Machine-learning estimates, not calculations

P63/mmc Ho(10-10)/Pm-3m CsCl(100) interface
functional: ML-r²SCAN+rVV10
remark: this method failed a lab check: work of separation
work of separation: 0.49 J/m²

Pm-3m LuMg(100) on C2/m Gd3BiO3(100)
functional: ML-r²SCAN+rVV10
remark: this method failed a lab check: work of separation
work of separation: 2.44 J/m²

Fm-3m ThSe(100)/P-4m2 HgCdTe2(001) [zincblende (100)] interface
functional: ML-r²SCAN+rVV10
remark: this method failed a lab check: work of separation
work of separation: 0.99 J/m²

Cmc21 Ca3Ti2O7(110)/Pnna BiTaO4(010) interface
functional: ML-r²SCAN+rVV10
work of separation: 0.76 J/m²

AgMg(110) bonded to B-ended TiB2(0001)
functional: ML-r²SCAN+rVV10
remark: this method has passed no lab check, and failed one on pairs that react
work of separation: 3.14 J/m²

P4/mbm Hf3Si2(100)/P63/mmc AuSn(0001) interface
functional: ML-r²SCAN+rVV10
work of separation: 3.38 J/m²

Co(0001) bonded to B-ended ScB2(0001)
functional: ML-r²SCAN+rVV10
remark: this method has passed no lab check, and failed one on pairs that react
work of separation: 5.38 J/m²

P63/mmc VP(10-10)/F-43m CuI(110) interface
functional: ML-r²SCAN+rVV10
remark: this method failed a lab check: work of separation
work of separation: 0.95 J/m²

P63/mmc Lu(0001)/Fm-3m Li3Sb(100) interface
functional: ML-r²SCAN+rVV10
remark: this method failed a lab check: work of separation
work of separation: 1.46 J/m²

P-3m1 BaMg2P2(10-11)/Fm-3m Li2O(111) interface
functional: ML-r²SCAN+rVV10
work of separation: 0.54 J/m²

Fd-3m MgSc2S4(110)/Cmc21 Rb2S3(100) interface
functional: ML-r²SCAN+rVV10
work of separation: 0.81 J/m²

I4/mmm NbPd3(112)/I-42d AgInSe2(101) interface
functional: ML-r²SCAN+rVV10
remark: this method failed a lab check: work of separation
work of separation: 1.96 J/m²

Im-3m Mo(100) on P-4m2 AlGaAs2(112) [zincblende (110)]
functional: ML-r²SCAN+rVV10
remark: this method failed a lab check: work of separation
work of separation: 3.26 J/m²

P63/mmc Ru(0001)/P-3m1 PtTe2(0001) interface
functional: ML-r²SCAN+rVV10
work of separation: 2.1 J/m²

I4/mcm Hf2Si(101)/I4/mmm Gd2BiO2(103) interface
functional: ML-r²SCAN+rVV10
work of separation: 2.33 J/m²

Fm-3m Ni(111)/P21/c MoO2(010) interface
functional: ML-r²SCAN+rVV10
work of separation: 1.78 J/m²